According to ML-r2SCAN+rVV10, Cmc21 Cs2Se3(010) on Pna21 CdP2(100) (remark: this method failed a lab check) has a separation work of 0.5 J/m2.
At the ML-r2SCAN+rVV10 level, zinc-blende BeTe(110) grown on hexagonal GdInO3(10-10) (remark: this method failed a lab check) shows a separation work of 1.3 J/m2.
At the ML-r2SCAN+rVV10 level, CsAgNa2OBr2 (I4mm, No. 107) shows an effective mass of a hole (m*_h) of 2.0 m_0.
According to an ML model of a dielectric-dependent hybrid with spin–orbit coupling, a SrGeO3/NaSbO3 heterostructure on Sr0.5Ca0.5TiO3(001) (remark: this method failed a lab check) has a VBM of SrGeO3 relative to NaSbO3 of 1.0 eV.
According to ML-r2SCAN, AuScO2 (R-3m) (temperature: 300) has an isotope-pure κ_ph at T = 300 K, averaged over directions (BTE, r2SCAN) of 18 W m⁻¹ K⁻¹.
At the ML-r2SCAN+U level, Sr4Mn4BiO3(PO4)(P2O7)3 (P1, No. 1) shows a bulk modulus of 70 GPa.
According to ML-r2SCAN, Ni5Mo2Pt2O15 (-111) (P1, No. 1) has a VBM depth below vacuum of 6.1 eV.
According to ML-r2SCAN+U, Ba2SmGaO6 (Cmc21, No. 36) has an enthalpy of formation of -2.7 eV per atom.